Surrogate-model predictions

ML-HSE06 predicts that Ag on Si's site next to P on Si's site in 4H-SiC [P63mc] has a binding energy (positive = bound) for Ag(Si)⁻² + P(Si)⁺¹ ⇌ (Ag(Si)–P(Si))⁻¹ of 1.06 eV.
ML-predicted HSE06 gives In replacing Hf adjacent to Ta replacing Hf in polar orthorhombic hafnium dioxide [Pca21, no. 29] a binding energy (positive = bound) for In(Hf)⁻¹ + Ta(Hf)⁻² ⇌ (In(Hf)–Ta(Hf))⁻³ of -0.1 eV.
ML-predicted HSE06 gives C in an interstitial position adjacent to interstitial N in wurtzite gallium mononitride [P63mc, no. 186] a binding energy (positive = bound) for C(i)⁰ + N(i)⁺¹ ⇌ (C(i)–N(i))⁺¹ of 2.82 eV.
ML-predicted HSE06 gives substitutional Bi adjacent to Cr in an interstitial position in diamond cubic elemental silicon [Fd-3m, no. 227] a binding energy (positive = bound) for Fermi energy at mid-gap of -0.27 eV.